Calculated results with some random noise added

A defect pair of a strontium substitutional on lanthanum and a strontium substitutional on lanthanum in rhombohedral LaAlO3 was studied in approximate HSE06, where its complex binding energy (Sr_La^{-1} + Sr_La^{-1} ⇌ (Sr_La-Sr_La)^{-2}, positive means attraction) equals -0.47 eV.
A defect pair of a silicon substitutional on yttrium and the oxygen vacancy in cubic Y2O3 was studied in approximate HSE06, where its transition level ε(−1/−3) measured from the VBM equals 4.96 eV.
Migration of the tantalum interstitial in 3C-SiC (F-43m) (q = +1) was studied in approximate r2SCAN (remark: r2SCAN's barrier changed by -0.30 eV from the smaller supercell to the larger, so it may not be converged in the cell's size; In r2SCAN, at the lowest form, the triplet lies only +0.33 eV from the closed shell before it relaxes, and it has a path only in the smaller cell), where its barrier to long-range migration in three dimensions equals 0.93 eV.
Within approximate HSE06, a defect pair of a strontium substitutional on zirconium and a strontium substitutional on zirconium in baddeleyite (ZrO2) (remark: the host may rearrange around Sr_Zr–Sr_Zr(-2); the host may rearrange around Sr_Zr(0)) is found to have a complex binding energy (Sr_Zr^{-2} + Sr_Zr^{0} ⇌ (Sr_Zr-Sr_Zr)^{-2}, positive means attraction) of 1.06 eV.